# Learned estimates of DFT results (not simulated directly)

Crystal  Symmetry  System  Method  Remark  Result
Ba7 Cd1 O88 Ta32  P312  -  ML-DFT (r2SCAN)  -  modulus of rigidity 51 GPa
As1 Mo4 Rh3 W6  P4/mmm  -  ML-DFT (PBEsol)  -  modulus of rigidity 126 GPa
Cr2 P1 Po1(20-21) slab  P-6m2  -  ML-r2SCAN+rVV10  -  work function 4.43 eV
La3W on amorphous ZrO2  -  -  ML-DFT (r2SCAN)  a learned potential made the glass; this method failed a lab check  eWF 3.57 eV
Bi1 O3 Y3  C2/m  -  ML-r2SCAN+rVV10  -  modulus of rigidity 49 GPa
NiSi<sub>2</sub>(111) contact to single-layer GeSe  -  -  ML-r2SCAN+rVV10 with HSE06 band edges  this method failed a lab check  n-SBH 1.02 eV
Sr2Hf8Al9Pt4Au2  Cc  -  ML-DFT (r2SCAN)  -  predicted E<sub>gap</sub> 0.00 eV
In(101) on LaInO3(001) (orthorhombic perovskite structure)  -  -  ML-r2SCAN+rVV10 with HSE06 band edges  -  n-SBH 1.37 eV
Co3 W1(0001) slab  P6<sub>3</sub>/mmc  -  ML-RPBE  -  ΔE_CO* (RPBE) -1.69 eV
O4 Sb1 Sm1  P2<sub>1</sub>/c  -  ML-DFT (r2SCAN)  -  electron effective mass m* 0.49 mₑ
chalcopyrite AgInTe<sub>2</sub>  -  point defect Ni<sub>In</sub>, optimal growth conditions for forming the defect  ML-r2SCAN+rVV10 with HSE06 band edges  further charges may be stable  formation energy for E<sub>F</sub> in the middle of the band gap 0.88 eV
Ti2 W1(11-21) slab  P-3m1  -  ML-r2SCAN+rVV10  -  work function 4.26 eV